Properties predicted by machine learning for possibly hypothetical materials.

When CaMgNi3AsO8 in P4/mmm, no. 123 is calculated with ML-r²SCAN, the magnetic moment is 0.058 μB per atom. When UVO3(PO4)(SeO4) in P-1, no. 2 is calculated with ML-r2SCAN+D4, the magnetic moment is 0.000 μB per atom. We ran ML-r²SCAN on Sc2NiSe in Cmcm and found that its magnetic moment is 0.001 μB per atom. We ran ML-r2SCAN+rVV10 on Si3O2S2F4 in P21/c and found that its magnetic moment is 0.000 μB per atom. When HfTaMnFe3Pd14 in C222 is calculated with ML-r²SCAN, the magnetic moment is 0.731 μB per atom. We ran ML-r2SCAN+rVV10 on GdCo2Si2 in I4/mmm, no. 139 and found that its magnetic moment is 0.000 μB per atom. When Nb11WB12 in Imm2, no. 44 is calculated with ML-r²SCAN, the magnetic moment is 0.000 μB per atom. We ran ML-r²SCAN on NiLa2SnTe2 in Pmmn and found that its magnetic moment is 0.000 μB per atom. We ran ML-HSE06 on Sc2SeS2 in Pnma, no. 62 and found that its magnetic moment is 0.000 μB per atom. We ran ML-r²SCAN on SrCa3Pt2 in C2/m and found that its magnetic moment is 0.001 μB per atom. We ran ML-r2SCAN+rVV10 on MgGe2C12 in Pnma, no. 62 and found that its magnetic moment is 0.000 μB per atom. When La8In3GaNi16Sb12 in R-3, no. 148 is calculated with ML-r²SCAN, the magnetic moment is 0.000 μB per atom.